Machine-learning estimates, not calculations

Compound & Space group & Case & Functional & Remark & Result \\
\hline
monoclinic HfO2 & P21/c & S on O's site next to Y on Hf's site & ML-predicted HSE & - & E_b (positive if bound) for S_O^{••} + Y_Hf′ -> (S_O–Y_Hf)^{•} 0.74 eV \\
wurtzite gallium(III) nitride & - & (I_N + K_i) complex & ML-estimated HSE & - & E_b (positive if bound) for n-type limit, E_F = E_c 0.15 eV \\
4H-silicon carbide & - & (F_C + Co_i) complex & ML-predicted HSE & shallow levels aren't counted & (-1/0) level relative to the valence band maximum 3.02 eV \\